Surrogate-model predictions

| formula | method | separation work [J/m^2] |
|---|---|---|
| I4_1/amd ZrSiO4(110)/F-43m AlSb(100) stack | ML-r2SCAN+rVV10 | 0.97 |